Values estimated by a neural network for materials that may not exist.

ML antimonene/bismuth(0001) interface | ML-r2SCAN+rVV10 | unrelaxed work of separation W_sep: 0.31 J/m^2
tetragonal MgNiF4 (No. 109) | ML-r2SCAN+U | bulk modulus B: 116 GPa
tungsten mononitride/aluminum phosphide (001) metal-semiconductor junction | ML-r2SCAN meta-GGA | areal energy density of the interface: -1.25 J/m^2
ML zirconium trisulfide/nickel(100) interface | ML-r2SCAN+rVV10 with HSE06 band edges (remark: this method failed a lab check) | Φ_Bn: 0.21 eV